# Neural-network predictions for possibly hypothetical materials

formula, symmetry, system, method, remark, result
hexagonal Sm₃Dy₃Ga₂₄Fe₈, P6₃/mmc, -, ML-DFT-r2SCAN, -, universal anisotropic index 0.08
cubic Sn₄Ge₄I₃BrF₁₂, P2₁3, -, ML-DFT-HSE06, -, predicted band gap including spin-orbit coupling 3.6 eV
monoclinic La₁₅Nb₂V₄Te₂₄O₁₂, C2/m, -, ML-DFT-HSE06, -, predicted direct band gap 0.8 eV
orthorhombic MgScF₅, C222₁, "F self-interstitial, in the growth limit that most favours this defect", ML-r2SCAN with HSE06 band edges, further charges may be stable, defect formation energy of the -1 charge state for EF at the valence band edge 5.2 eV
orthorhombic TiRe₄SnSe₅S₆, Ima2, -, ML-r2SCAN+rVV10, -, universal anisotropic index 1.4
monoclinic Ba₂LaNb₃O₁₁, C2/m, -, ML-r2SCAN shifted to the HSE06 gap, -, direct contribution to the absorption coefficient at 589 nm 0 per μm
rhombohedral Cs₂Rb₂CdBi₂, R3̄m, -, ML-r2SCAN+rVV10, -, conduction-band density-of-states effective mass 0.20 m_0
orthorhombic Nb₂PSe₁₀, P2₁2₁2, "N replacing Se, in the growth limit that most favours this defect", ML-r2SCAN+rVV10 with HSE06 band edges, further charges may be stable, defect formation energy of the 0 charge state for EF at the valence band edge 2.3 eV
Dy2MgS4, Pbam, -, ML-DFT-r2SCAN, -, frequency of the highest longitudinal optical (LO) mode at the Γ point 367 cm-1
hexagonal TiPdSn, P6₃/mmc, -, ML-DFT-r2SCAN, -, imaginary part of the interband dielectric function at 1 eV 31
Mn2ZnGeS2Se2, Fmm2, "Mn vacancy, in the growth that favours it most", ML-r2SCAN+rVV10 with HSE06 band edges, further charges may be stable, defect formation energy of the 0 charge state for EF at the valence band edge 1.1 eV
orthorhombic K₂Cu₂HfO₄, C222, -, ML-DD-r2SCANH with spin-orbit coupling, -, "smallest vertical gap relative to the band gap Eg, both from DD-r2SCANH 0.15 eV"
Y3Pd2Zn3Ge, P-62m, -, ML-DFT-r2SCAN, -, lowest bulk plasmon energy 13 eV
orthorhombic La₂Rh₂Bi, Cmmm, -, ML-DFT-r2SCAN, -, mean atomic volume 25 Å³/atom
orthorhombic Fe₁₄Si₄Te₅, Cmmm, -, ML-r2SCAN+rVV10, -, volume-specific absorption cross-section σ_abs/V of a small sphere in H₂O (400–700 nm) 16 μm²/μm³
Zr6Sc2Ni3PdPt4, P3m1, -, ML-DFT-r2SCAN, -, imaginary part of the interband dielectric function at 1.25 eV 27